formula & space group & system & functional & remark & result \\
\hline
CaReF6 & R-3 & - & ML-r2SCAN+rVV10 & - & shear modulus 14.4 GPa \\
Ba$_2$GdO$_3$(10$\bar{1}$2) & P$\bar{3}$m1 & - & an ML model of the study of adsorption in HSE06 (starting from r2SCAN's structures) & - & adsorption energy of N by HSE06 0.32 eV \\
CdMoTeO$_6$ & P$\bar{4}$2$_1$m & antisite Mo on the Te sublattice & ML-DD-RSH-CAM & further charges may be stable & transition level above valence band (0/-1) 3.75 eV \\
Li$_2$CrFe(PO$_4$)$_2$(OH)$_2$ & P$\bar{1}$ & - & ML-r2SCAN+U & - & mean electron mass 14.6 electron masses \\
NiSn & P6/mmm & single Sn ↔ Ni site swap, charge: 0 & ML-r²SCAN & - & energy to exchange two nearby atoms 2.74 eV \\
amorphous C$_{32}$Co$_{68}$ (2.529 g/cm3) & - & - & ML-r2SCAN+rVV10 & a learned potential made the glass & formation energy 0.44 eV/atom \\
Mg$_2$Sc$_6$Zn$_2$TeO$_{12}$ & I$\bar{4}$3m & - & ML-r²SCAN & - & hole mass 2.26 m_e \\
Mg (10$\bar{1}$0)/monolayer antimonene junction & - & - & ML-r2SCAN+rVV10 & - & unrelaxed work of separation 0.63 J/m² \\